Surrogate-model predictions

| Formula | Method | Remark | Work of separation W<sub>sep</sub> [J/m2] |
|---|---|---|---|
| Pnnm Pd2B(110) on P21/c MoO2(100) | estimated r2SCAN+rVV10 | - | 1.24 |
| fcc Cu(110) on tetragonal CuBSe<sub>2</sub>(101) | estimated r2SCAN+rVV10 | this method failed a lab check: work of separation | 1.88 |
| hexagonal Tc(10-10) on orthorhombic Pd<sub>3</sub>Te<sub>2</sub>(010) | estimated r2SCAN+rVV10 | - | 3.14 |
| α-Ti<sub>3</sub>AlC<sub>2</sub>(0001) on bcc Li(100) | estimated r2SCAN+rVV10 | - | 1.82 |